Estimated by a model fitted to DFT

Calculations on the nearest-neighbour configuration of a single N interstitial and Li at an interstitial site in 4H-SiC with estimated HSE06 yield a complex binding energy for total charge +1 of 0.97 eV.